Formula & Symmetry & Theory & Plasma energy [eV] \\
\hline
Fe15Pt24Th2W3 & Cmmm & ML-r2SCAN meta-GGA & 2.84 \\
MgPd2Zn10 & Fmmm & ML-r2SCAN meta-GGA & 5.97 \\
Ti8PdAu3 & P4/mmm & ML-r2SCAN meta-GGA & 3.50 \\
Pd2Cu3 & P63/mcm & ML-r2SCAN meta-GGA & 5.84 \\
Ca6Al12In3CoSn4Pt9 & P-4m2 & ML-r2SCAN meta-GGA & 3.89 \\
La3Zn12Au & P63/mmc & ML-r2SCAN meta-GGA & 3.23 \\
Ir3In2Sn2 & Pm & ML-r2SCAN meta-GGA & 4.55 \\
IrMn2Si & F-43m & ML-r2SCAN meta-GGA & 3.35 \\
Pt2SnSrZn & I-4m2 & ML-r2SCAN meta-GGA & 5.43 \\
PdY4Zn2 & I4/mmm & ML-r2SCAN meta-GGA & 2.89 \\
As4Ir3PtY2 & P-4m2 & ML-r2SCAN meta-GGA & 3.70 \\
FeCo7 & Cmmm & ML-r2SCAN meta-GGA & 7.08 \\